None of the values below was calculated or measured; each is a machine-learned estimate of what the named method would yield. Some random noise has been added.

The binding energy (drop in energy from two distant neutral defects to one neutral pair) for one P atom in place of a host Ge atom next to a single Cr atom replacing Si in SiGe, ordered as zinc blende (the real alloy is random), according to surrogate HSE06, is 2.01 eV.
Turning to a pair of adjacent defects in silicon comprising substitutional Mg and one N atom in place of a host Si atom (remark: all defects neutral), the surrogate HSE06 defect-defect binding energy amounts to 2.75 eV.
The surrogate HSE06 number for the pairwise binding energy of Cu at a site normally held by Si adjacent to one Ta atom in place of a host Si atom in SiGe, ordered as zinc blende (the real alloy is random) (remark: all defects neutral) is about 1.24 eV.
Using surrogate HSE06, we find that the pair dissociation energy (energy needed to split the neutral pair into isolated neutral defects) for one S atom in place of a host Si atom as a nearest neighbour of one C atom in an interstitial position in SiGe is about 1.97 eV.
The short answer is that the surrogate HSE06 binding energy (energy released when two neutral defects form a neutral pair) for the F_Si substitutional defect and an interstitial Co atom in adjacent positions in the Si lattice is 2.8 eV.
Next is germanium containing an extra Hf atom between lattice sites attached to a vacancy whose nearest neighbours include one Zn, where surrogate HSE06 puts the attachment energy (one extra neutral interstitial joining a neutral cluster, positive if bound) at 3.0 eV.
If you need the neutral binding energy (referenced to the two isolated neutral defects, positive if pairing is favoured) for a pair of adjacent defects in SiGe, ordered as zinc blende (the real alloy is random) comprising an empty Ge lattice site and a single Mn atom replacing Ge, surrogate HSE06 gives 0.24 eV.
For the total complex binding energy (summed formation energies of the neutral constituents minus that of the neutral cluster) for a vacancy with one C and three Sb on neighbouring lattice sites in silicon, the surrogate HSE06 value is 5.20 eV.
Based on surrogate HSE06, the interstitial detachment energy (cost of moving the added interstitial far from the cluster, all species neutral) for Ge (Fd-3m) containing an interstitial N atom attached to the dopant-decorated vacancy In3V is estimated at 3.9 eV.
The surrogate HSE06 number for the pair binding energy of H on the Si sublattice paired with an interstitial Hf atom at nearest-neighbour distance in silicon (remark: all defects neutral) is 3.1 eV.
According to surrogate HSE06, the pair binding energy (energy of the isolated neutral defects minus that of the neutral pair) for the first-neighbour pair formed by one Ag atom in place of a host Ge atom and interstitial Ag in SiGe, ordered as zinc blende (the real alloy is random) equals about 1.8 eV.
The interstitial binding energy (relative to the existing neutral cluster and a distant neutral interstitial, positive if bound) for the vacancy-centred Be4V cluster in germanium after capturing a single Ta interstitial, according to surrogate HSE06, is 2.4 eV.
The predicted pair dissociation energy (energy needed to split the neutral pair into isolated neutral defects) for silicon containing substitutional Ru on the Si site and one Cr atom in place of a host Si atom as nearest neighbours, using surrogate HSE06, is 0.97 eV.
Entry for Sr at a site normally held by Si with substitutional Ru on the Ge site as its nearest neighbour in SiGe, ordered as zinc blende (the real alloy is random): surrogate HSE06 neutral complex binding energy = about 1.8 eV.
For the binding energy (neutral pair relative to its separate neutral parts, positive if bound) for H on the Ge sublattice directly beside Au on the Ge sublattice in SiGe (F-43m), the surrogate HSE06 value is 0.7 eV.
Property: capture energy (drop in energy on adding one neutral interstitial to the neutral cluster); system: a vacancy with four N on neighbouring lattice sites in silicon after capturing one Na atom in an interstitial position; surrogate HSE06 value: 3.5 eV.
If surrogate HSE06 is used for a single SSb2V defect in Si, the resulting cluster binding energy (isolated neutral vacancy and dopants minus the neutral cluster) is 5.7 eV.
